Estimates, from a fitted model

# ML-estimated volume per atom [Å³]
KHf2NiF11 14.4
CoBi₂Br₂O₃ 19.2
P1̄ BH₅I₅NOF₃ 20
InCl₃ 27
BaCa₄Zn₂N₄ 18.9
PrZn₃As₃ 22
CH₆NSiBr₃ 16.3
Ag3SBr0.37I0.63 23